Surrogate-model predictions

marcasite-type copper diselenide (101)/tetragonal zirconia(101)
functional: ML-estimated r2SCAN+rVV10
remark: this method failed a lab check: work of separation
ideal work of separation (W_sep): 0.44 J m⁻²

tetragonal TaMoN(001)/cubic ScPdSb(110)
functional: ML-estimated r2SCAN+rVV10
remark: this method failed a lab check: work of separation
ideal work of separation (W_sep): 1.64 J m⁻²